# Machine-learning estimates for possibly hypothetical materials

formula & symmetry & theory & predicted bandgap energy [eV] \\
\hline
Y9HfPt3S11 & Amm2 & ML-HSE06 & 0.00 \\
C15H18N2O & P-1 & ML-DD-RSH-CAM with spin-orbit coupling & 5.67 \\
CuGaF6 & C2/m & ML-HSE06 & 3.78 \\
SrGa2Se4 & Fddd & ML-HSEsol & 3.08 \\
Gd6Ti4Po4O25 & P1 & ML-HSE06 & 3.70 \\
RbSc(SO4)2 & P-3m1 & ML-HSE06 & 6.05 \\
GeSb & P63/mmc & ML-HSE06 & 0.07 \\
Sr3InAsP4 & Amm2 & ML-HSE06+D3 & 0.82 \\
SrPdSnSe4 & I4/mcm & ML-HSE06 & 1.62 \\
KTlPuO4 & I4mm & ML-HSE06 & 2.61 \\
Ba3Nb3Fe2Mo3O19 & C2 & ML-DD-r2SCANH with spin-orbit coupling & 1.33 \\
CaPdTeO6 & P42nm & ML-DD-RSH-CAM with spin-orbit coupling & 2.96 \\
Na3PO3Se & R3c & ML-HSE06 & 4.78 \\
Cu3(SO3)2Cl2 & C2/m & ML-HSE06 & 2.85 \\
Na2Mn2US6 & C2/m & ML-HSE06 & 0.78 \\
ZnLuP2O7 & P21/c & ML-HSE06 & 4.56 \\
C10H15ClCuN2O2S & P-1 & ML-HSE06 & 3.21 \\
Cu4SnTe4 & C2/m & ML-HSE06 & 0.00 \\
La2RuCu3As4 & P-4m2 & ML-HSE06 & 0.00 \\
Mn3Cr5O16 & Cm & ML-HSE06 & 0.70 \\
Ta2Fe4InSr & P4/mmm & ML-HSE06 & 0.00 \\
In2GaAlN4 & I-4 & ML-HSE06 & 2.09 \\
KYHf2W2O12 & P-3 & ML-HSE06 & 5.07 \\
Ba3Na4Ge3O13 & P21/m & ML-HSE06 & 4.77 \\